Estimates from a network trained on simulations for possibly hypothetical materials.

Formula & Space group & Method & Abbe no. \\
\hline
Rb₄Si₃GeS₁₀ & P2/c & ML-r2SCAN+rVV10 shifted to the HSE06 gap & 21.5 \\
Tl₂SnBr₆ & R3 & ML-r2SCAN+rVV10 shifted to the HSE06 gap & 11.4 \\